Surrogate-model predictions for possibly hypothetical materials (not simulated directly):

[ML-DFT-r2SCAN] Ta10Co4Si3Ni2 (I-4m2) (remark: without LO-TO splitting): highest phonon wavenumber at q = 0 (without LO–TO splitting) = 404 1/cm
[ML-r2SCAN+rVV10] In2AsO4At (P-1): enthalpy of formation = -1.4 eV atom⁻¹
[an ML model of a dielectric-dependent hybrid with spin–orbit coupling] LaAlO3/K0.5Ag0.5Ta0.5Sb0.5O3 on LSAT(001) (remark: this method failed a lab check): VBM of the first layer relative to the second layer = 0.0 eV
[ML-DFT-r2SCAN] BeInCa2O2 (P4mm): G-modulus = 47 GPa